# ML estimates for materials that may not exist

Calculations on Ia-3 Y2O3(110) on P63mc CdBr2(0001) [4H polytype] with ML-r²SCAN+rVV10 with HSE06 band edges yield a valence-band edge of Y2O3 above that of CdBr2 of 1.88 eV.

Calculations on the Nb2O5 (100) [C2/c]/Al4SiC4 (10-10) [P6_3mc] interface with ML-r²SCAN+rVV10 with HSE06 band edges yield a valence-band edge of Nb2O5 above that of Al4SiC4 of -2.87 eV.

Calculations on P-62m CaAgAs(10-10) on Fd-3m Ge(111) with ML-r²SCAN+rVV10 with HSE06 band edges yield a valence-band edge of CaAgAs above that of Ge of 0.22 eV.

With ML-r²SCAN+rVV10 with HSE06 band edges, we obtain for Ima2 Ca2Al2O5(010) on Fdd2 TiP2S6(110) a valence-band edge of Ca2Al2O5 above that of TiP2S6 of -0.53 eV.